Machine-learning estimates, not calculations

1. monoclinic HZO (HfZrO4) (Pc, no. 7), tantalum-germanium pair (Ta_Zr–Ge_Hf), an ordered alloy: surrogate HSE06 (remark: shallow levels aren't counted) triple acceptor level (2−/3−) above Ev 5.33 eV
2. alpha-aluminum oxide, nitrogen-indium pair (N_O–In_Al): estimated HSE06 (remark: shallow levels aren't counted) acceptor level (0/1−) above Ev 2.95 eV
3. zinc-blende indium(III) phosphide (F-43m, no. 216), zinc-yttrium pair (Zn_In–Y_In): surrogate HSE06 Eb (> 0 is attractive) for neutral defects 0.02 eV
4. BN (F-43m), Mn on B's site next to Sn on B's site: ML-predicted HSE06 Eb (> 0 is attractive) for Mn_B^1- + Sn_B^0 → (Mn_B-Sn_B)^1- 1 eV